{"formula": "InxGa1−xAs (x = 0.1875)/GaAs heterojunction grown on InP(001)", "xc": "ML-HSE06 + spin-orbit coupling", "remark": "this method failed a lab check", "conduction band lineup (second layer measured from the first layer) [eV]": 0.1}
{"formula": "AlSb/AlAs1−xPx (x = 0.5) heterojunction grown on GaAs(001)", "xc": "ML-HSE06 + spin-orbit coupling", "remark": "this method failed a lab check", "conduction band lineup (second layer measured from the first layer) [eV]": 0.0}
{"formula": "Al0.125Ga0.875As0.625P0.375/InxAl1−xP (x = 0.1875) heterojunction grown on InP(001)", "xc": "ML-HSE06 + spin-orbit coupling", "remark": "this method failed a lab check", "conduction band lineup (second layer measured from the first layer) [eV]": -0.1}
{"formula": "ZnxCd1−xSe (x = 0.375)/ZnS1−xTex (x = 0.6875) heterojunction grown on InP(001)", "xc": "ML-HSE06 + spin-orbit coupling", "remark": "this method failed a lab check", "conduction band lineup (second layer measured from the first layer) [eV]": 0.8}
{"formula": "Cd0.625Mg0.375Te/Cd0.5Mg0.5Te on CdTe(001)", "xc": "ML-HSE06 + spin-orbit coupling", "remark": "this method failed a lab check", "conduction band lineup (second layer measured from the first layer) [eV]": 0.1}
{"formula": "AlAs1−xSbx (x = 0.5625)/In0.9375Ga0.0625As0.4375P0.5625 heterojunction grown on InAs0.8125P0.1875(001)", "xc": "ML-HSE06 + spin-orbit coupling", "remark": "this method failed a lab check", "conduction band lineup (second layer measured from the first layer) [eV]": -0.9}
{"formula": "In0.0625Ga0.9375As0.625P0.375/In0.3125Al0.6875As0.75P0.25 on GaAs(001)", "xc": "ML-HSE06 + spin-orbit coupling", "remark": "this method failed a lab check", "conduction band lineup (second layer measured from the first layer) [eV]": 0.0}
{"formula": "In0.75Ga0.25As/In0.0625Al0.9375Sb on GaSb(001)", "xc": "ML-HSE06 + spin-orbit coupling", "remark": "this method failed a lab check", "conduction band lineup (second layer measured from the first layer) [eV]": 1.4}
{"formula": "AlAs/In0.1875Al0.3125Ga0.5As heterojunction grown on GaAs(001)", "xc": "ML-HSE06 + spin-orbit coupling", "remark": "this method failed a lab check", "conduction band lineup (second layer measured from the first layer) [eV]": 0.0}
{"formula": "AlAs/In0.1875Al0.8125As0.75Sb0.25 heterojunction grown on GaAs(001)", "xc": "ML-HSE06 + spin-orbit coupling", "remark": "this method failed a lab check", "conduction band lineup (second layer measured from the first layer) [eV]": 0.0}
{"formula": "Si0.78125Ge0.1875Sn0.03125/Si1−xGex (x = 0.25) heterojunction grown on Si0.59375Ge0.40625(001)", "xc": "ML-HSE06 + spin-orbit coupling", "remark": "this method failed a lab check", "conduction band lineup (second layer measured from the first layer) [eV]": 0.0}
{"formula": "ZnxCd1−xSe (x = 0.375)/In0.75Al0.1875Ga0.0625P heterojunction grown on GaAs(001)", "xc": "ML-HSE06 + spin-orbit coupling", "remark": "this method failed a lab check", "conduction band lineup (second layer measured from the first layer) [eV]": 0.5}